Output of a DFT surrogate for known or invented materials

We ran ML-DFT-r2SCAN on V27Si3Ni4Pt2 (P-3c1) and found that its plasma frequency ω_p is 1.91 eV.